Estimates, from a fitted model

# ML-estimated band-gap energy [eV]; ML-estimated Debye temperature Θ_D [K]
Sm0.1Y1.9Te3: 0.90, 212
Cs3.4K0.6Hf3Se14: 1.88, 150
P1.4Sb0.6CS: 1.69, 213
DySCl: 3.53, 227
AlBiSeI4: 1.62, 116
KTeO3: 2.25, 383
Mn5.4Co3.6Sb8Cl10O16: 2.83, 242
K1.9Cs0.1ZnTe2: 2.97, 156
K4Na0.15Zr2.85Se15: 1.87, 188
In0.5Ga0.6As0.5P0.4: 1.30, 301
cubic AsClO5Pb6 [F-43m]: 1.88, 167
Sm3TlAs2S10: 2.08, 240
FeAg2SnTe4: 0.65, 160
KIr(AgS2)2: 1.32, 190
Zn3SiAs2Se8: 1.95, 212
Sn3WO5.4Se0.6: 2.22, 204
Ag1.4Cu0.6CdSiTe4: 1.34, 177
Ti3Ag2Bi2O10: 2.89, 353
V2GdO4Cl: 1.37, 393
Rb3Li2VSeS4: 1.97, 195
AgAl0.8Gd0.2O2: 3.21, 405
SrLi2Ge2Se6: 2.34, 215
Ce2MoO5: 1.25, 394
Na2Nb3.76P0.24Se4O19: 3.54, 363